Values estimated by a neural network for materials that may not exist (not calculations):

Crystal & Space group & Method & Compression modulus [GPa] \\
\hline
PbYBa$_2$S$_5$ & P$\bar{6}$m2, #187 & ML-r²SCAN+rVV10 & 51 \\